Machine-learning estimates, not calculations

formula & method & remark & result \\
\hline
P63/mmc Os(0001) on P6/mmm TaB2(0001) & estimated r2SCAN+rVV10 & - & work of separation per unit area 6.06 J m⁻² \\
tetragonal PaAs$_2$ (001) grown on tetragonal TiAl$_3$ (001) & estimated r2SCAN+rVV10 & - & work of separation per unit area 2.66 J m⁻² \\
Sn(100) on Ta2Si(112) (CuAl2 structure) & estimated r2SCAN+rVV10 & this method has passed no lab check, and failed one on pairs that react & interface separation energy 2.37 J m⁻² \\
rhombohedral PtTe (0001) grown on hexagonal NbN (10-11) & estimated r2SCAN+rVV10 & - & work of separation per unit area 2.11 J m⁻² \\